At the ML-r2SCAN+rVV10 level, trigonal zirconium disulfide (0001) on a cubic zinc selenide (100) substrate, fit 2 (remark: this method failed a lab check) shows a W<sub>sep</sub> of 0.34 J/m^2.
According to ML-r2SCAN meta-GGA, a-CoNiB (atomic ratio Co:Ni:B = 47:30:23) (remark: a learned potential made the glass; the modulus is about 15% above a fully relaxed glass's) has a Young's modulus E of 163 GPa.